Approximate values from a learned model for real and hypothetical materials (not first-principles results).

- BeMg3Se4 (space group P-43m), point defect Mg_Be, optimal growth conditions for forming the defect: ML-r2SCAN+rVV10 with HSE06 band edges (remark: further charges may be stable) formation energy with Fermi level at valence band top (charge 0) -0.09 eV
- SnPtSe (space group Pca2_1), point defect N_Se, optimal growth conditions for forming the defect: ML-r2SCAN with HSE06 band edges (remark: further charges may be stable) formation energy with Fermi level at valence band top (charge 0) 4.23 eV